O5 Sr2 U1 (C2/c) was studied in ML-DFT (r2SCAN), where its enthalpy of formation equals -3.4 eV/atom.